Estimates, from a fitted model

# ML-estimated band gap [eV]; ML-estimated static dielectric constant ε(0); ML-estimated volume per atom [Å³ per atom]
Bi2Te2.5Se0.5 0.23, 113, 33.0
Na0.5K0.5SbS2 1.84, 20.3, 26.5
Na5HoW3.25Mo0.75O16 3.76, 8.8, 14.42
LiAg3Ir1.2Ru0.8O6 0.73, 13.2, 12.45
CuIrPtO4 0.61, 11.8, 11.40
Cs2Sn3Bi1.4Sb0.6S10 1.92, 23.6, 28.4
MnZn(CN2)2 3.61, 8.8, 12.54
In5P3SnTe 0.66, 15.9, 28.5
Ga0.2In0.8Se 1.38, 11.0, 27.2
GdHg3NaS6Tl2 2.02, 23.3, 24.9
GaCo0.15Cu0.85O2 2.56, 10.5, 11.16
Ag5YS6Sn 1.65, 12.5, 21.6
MgPr2S5Sr (space group I4/mcm) 2.63, 19.8, 23.2
HgCr2O3.8Te0.2 1.86, 13.4, 12.24
NiPd3Se4 (space group P6_3mc) 0.22, 19.4, 18.18
Nd1.7Ga0.3CdSe4 1.91, 16.1, 25.9